monoclinic Mg3O2S [Cc]
functional: ML-r2SCAN+rVV10 and r2SCAN
largest shear thickness coupling k2: 11.0 %

rhombohedral MnCrTi(PO4)3 [R3c]
functional: ML-r2SCAN+U and HSE06
largest shear thickness coupling k2: 0.2 %

trigonal SrZnSnF6 [P3]
functional: ML-r²SCAN
largest shear thickness coupling k2: 19.2 %

orthorhombic K4Mg2SnGe [Amm2]
functional: ML-r²SCAN
largest shear thickness coupling k2: 0.5 %